Estimated by a model fitted to DFT

compound, space group, system, theory, result
alpha-SnO, P4/nmm, C on Sn's site next to Ti on Sn's site, ML-HSE, binding energy E_b for E_F = E_v + E_g/2 (positive means attraction) 0.09 eV
diamond cubic Si, Fd-3m, interstitial Li next to interstitial Na, ML-estimated HSE, binding energy E_b for Li_i (q = +1) + Na_i (q = +1) ⇌ (Li_i-Na_i) (q = +2) (positive means attraction) -0.33 eV
alpha-aluminum oxide, -, nearest-neighbor V_Al–Cr_i pair, surrogate HSE, binding energy E_b for V_Al (q = -3) + Cr_i (q = +2) ⇌ (V_Al-Cr_i) (q = -1) (positive means attraction) 4.24 eV
bixbyite scandia, -, nearest-neighbor Ga_Sc–Li_Sc pair, estimated HSE, binding energy E_b for neutral pair from neutral constituents (positive means attraction) 0.52 eV